Learned estimates of DFT results for materials that may not exist.

## KLiC2 (Pnma, orthorhombic)
ML-r2SCAN+SOC results
r²SCAN bandgap including SOC: 4.30 eV

## OsPd4Cu (P4/mmm, tetragonal)
ML-DFT-r2SCAN results
R(633 nm): 73.3 %